{"compound": "Na (110) on zircon-type HfSiO4 (101)", "method": "ML-r2SCAN+rVV10", "remark": "this method failed a lab check", "work of separation W_sep [J/m2]": 1.07}
{"compound": "Ru (0001) on rutile-type RuO2 (101)", "method": "ML-r2SCAN+rVV10", "remark": "this method failed a lab check", "work of separation W_sep [J/m2]": 3.07}
{"compound": "Cd (0001) on fluorite-type NiSi2 (111)", "method": "ML-r2SCAN+rVV10", "remark": "this method failed a lab check", "work of separation W_sep [J/m2]": 1.28}
{"compound": "Pd (111) on X2 oxyorthosilicate-type Y2SiO5 (−111)", "method": "ML-r2SCAN+rVV10", "remark": "this method failed a lab check", "work of separation W_sep [J/m2]": 1.20}
{"compound": "NiAl (110) on TiO2 (100) (rutile type)", "method": "ML-r2SCAN+rVV10", "remark": "this method failed a lab check", "work of separation W_sep [J/m2]": 0.83}
{"compound": "Pb(111) on IrSi(011) (MnP structure)", "method": "ML-r2SCAN+rVV10", "remark": "this method failed a lab check", "work of separation W_sep [J/m2]": 1.55}
{"compound": "NiAl (110) on zinc blende-type BP (110)", "method": "ML-r2SCAN+rVV10", "remark": "this method failed a lab check", "work of separation W_sep [J/m2]": 2.17}
{"compound": "In(101) on Ti2N(101) (anti-rutile structure)", "method": "ML-r2SCAN+rVV10", "remark": "this method failed a lab check", "work of separation W_sep [J/m2]": 2.33}
{"compound": "Pb (001) on Ta-ended TaN (10−11) (tungsten carbide type)", "method": "ML-r2SCAN+rVV10", "remark": "this method failed a lab check", "work of separation W_sep [J/m2]": 2.23}
{"compound": "Zn (0001) on Ti-ended 211 MAX-type Ti2AlC (0001)", "method": "ML-r2SCAN+rVV10", "remark": "this method failed a lab check", "work of separation W_sep [J/m2]": 3.52}
{"compound": "Pt (001) on S-ended 211 MAX-type Ti2SC (0001)", "method": "ML-r2SCAN+rVV10", "remark": "this method failed a lab check", "work of separation W_sep [J/m2]": 2.35}
{"compound": "Cd (0001) on fluorite-type ThO2 (111)", "method": "ML-r2SCAN+rVV10", "remark": "this method failed a lab check", "work of separation W_sep [J/m2]": 0.57}
{"compound": "Os(0001) on BaWO4(101) (scheelite structure)", "method": "ML-r2SCAN+rVV10", "remark": "this method failed a lab check", "work of separation W_sep [J/m2]": 0.58}
{"compound": "Pt (111) on FeB-type TiSi (210)", "method": "ML-r2SCAN+rVV10", "remark": "this method failed a lab check", "work of separation W_sep [J/m2]": 4.55}
{"compound": "Sn (100) on berlinite-type AlPO4 (10−12)", "method": "ML-r2SCAN+rVV10", "remark": "this method failed a lab check", "work of separation W_sep [J/m2]": 0.28}
{"compound": "CuAu (101) on fluorite-type NiSi2 (110)", "method": "ML-r2SCAN+rVV10", "remark": "this method failed a lab check", "work of separation W_sep [J/m2]": 2.49}
{"compound": "Ca (111) on Sr-ended orthorhombic perovskite-type SrSnO3 (010)", "method": "ML-r2SCAN+rVV10", "remark": "this method failed a lab check", "work of separation W_sep [J/m2]": 1.34}
{"compound": "Ag (111) on B-ended aluminium diboride-type HfB2 (0001)", "method": "ML-r2SCAN+rVV10", "remark": "this method failed a lab check", "work of separation W_sep [J/m2]": 2.87}
{"compound": "Pd(111) on KCl(001) (rock salt structure)", "method": "ML-r2SCAN+rVV10", "remark": "this method failed a lab check", "work of separation W_sep [J/m2]": 0.56}
{"compound": "Cu (111) on molybdenum disilicide-type MoSi2 (001)", "method": "ML-r2SCAN+rVV10", "remark": "this method failed a lab check", "work of separation W_sep [J/m2]": 3.31}
{"compound": "V (110) on cubic perovskite-type KMgF3 (110)", "method": "ML-r2SCAN+rVV10", "remark": "this method failed a lab check", "work of separation W_sep [J/m2]": 0.98}
{"compound": "Sc (0001) on rhombohedral trifluoride-type AlF3 (11−20)", "method": "ML-r2SCAN+rVV10", "remark": "this method failed a lab check", "work of separation W_sep [J/m2]": 1.52}
{"compound": "Cr (110) on Co2Si-type Ni2Si (210)", "method": "ML-r2SCAN+rVV10", "remark": "this method failed a lab check", "work of separation W_sep [J/m2]": 4.24}
{"compound": "Sr(001) on Nb2O5(111) (B-type pentoxide structure)", "method": "ML-r2SCAN+rVV10", "remark": "this method failed a lab check", "work of separation W_sep [J/m2]": 2.02}
{"compound": "Pd (111) on rock salt-type LiF (001)", "method": "ML-r2SCAN+rVV10", "remark": "this method failed a lab check", "work of separation W_sep [J/m2]": 0.48}
{"compound": "Fe (110) on matlockite-type LaOBr (001)", "method": "ML-r2SCAN+rVV10", "remark": "this method failed a lab check", "work of separation W_sep [J/m2]": 0.55}
{"compound": "Be (0001) on rutile-type IrO2 (100)", "method": "ML-r2SCAN+rVV10", "remark": "this method failed a lab check", "work of separation W_sep [J/m2]": 4.63}
{"compound": "Zn(0001) on Nb2C(0001) (anti-CdI2 structure)", "method": "ML-r2SCAN+rVV10", "remark": "this method failed a lab check", "work of separation W_sep [J/m2]": 3.44}
{"compound": "Ba (110) on BaO-ended cubic perovskite-type BaZrO3 (001)", "method": "ML-r2SCAN+rVV10", "remark": "this method failed a lab check", "work of separation W_sep [J/m2]": 0.74}
{"compound": "Hf (0001) on ilmenite-type ZnTiO3 (0001)", "method": "ML-r2SCAN+rVV10", "remark": "this method failed a lab check", "work of separation W_sep [J/m2]": 2.80}
{"compound": "Ca (111) on TiSi2 (111) (C49 type)", "method": "ML-r2SCAN+rVV10", "remark": "this method failed a lab check", "work of separation W_sep [J/m2]": 2.00}
{"compound": "In (101) on spinel-type ZnGa2O4 (001)", "method": "ML-r2SCAN+rVV10", "remark": "this method failed a lab check", "work of separation W_sep [J/m2]": 0.85}